Surrogate-model predictions

## film of niobium carbide (100) on Te2SO7(010)
surrogate r2SCAN+rVV10 results
remark: this method failed a lab check: work of separation
ideal work of separation (W_sep): 0.64 J/m2

## Nb-ended niobium diboride (0001)/platinum(001) interface
surrogate r2SCAN+rVV10 results
remark: this method has passed no lab check, and failed one on pairs that react
separation work: 6.86 J/m2

## film of Ti2AlN(0001) on MgCu2(100)
surrogate r2SCAN+rVV10 results
ideal work of separation (W_sep): 3.7 J/m2

## film of erbium(0001) on ditungsten boride (211)
surrogate r2SCAN+rVV10 results
ideal work of separation (W_sep): 3.95 J/m2

## film of tantalum nitride (11-20) (P-62m) on BeO2H2(011)
surrogate r2SCAN+rVV10 results
remark: this method failed a lab check: work of separation
ideal work of separation (W_sep): 0.47 J/m2

## film of MgAg(110) on Zr2Ni(211)
surrogate r2SCAN+rVV10 results
ideal work of separation (W_sep): 2.59 J/m2

## P-421c Pd4Se(100) on Pnma SrNbO3(100)
surrogate r2SCAN+rVV10 results
ideal work of separation (W_sep): 2.86 J/m2

## film of ruthenium(10-10) on titanium(10-10)
surrogate r2SCAN+rVV10 results
ideal work of separation (W_sep): 5.98 J/m2

## Fm-3m ScB12(111) on Fm-3m ScAs(100)
surrogate r2SCAN+rVV10 results
ideal work of separation (W_sep): 2.42 J/m2

## scandium diboride (10−11)/copper(111) interface
surrogate r2SCAN+rVV10 results
remark: this method has passed no lab check, and failed one on pairs that react
separation work: 3.08 J/m2

## film of lead iodide (0001) on cubic zinc sulfide (111)A
surrogate r2SCAN+rVV10 results
ideal work of separation (W_sep): 0.19 J/m2

## film of nickel antimonide (10-11) on YAg(110)
surrogate r2SCAN+rVV10 results
ideal work of separation (W_sep): 2.69 J/m2